Machine-learning estimates, not calculations

With ML-predicted r²SCAN+rVV10, we obtain for HgCdTe₂ (100) [zincblende (110)] covered by LiC (101) a work of separation W_sep of 0.33 J/m². Calculations on Mg₂Si (110) covered by AlB₂ (101̄2) with ML-predicted r²SCAN+rVV10 (remark: this method failed a lab check: work of separation) yield a work of separation W_sep of 1.77 J/m².